Estimates, from a fitted model

As discussed, the ML-estimated volume per atom of Fe2Se8Yb is 23.0 Å³. Ag2GaNd has an ML-estimated average volume per atom of 22 Å³ per atom.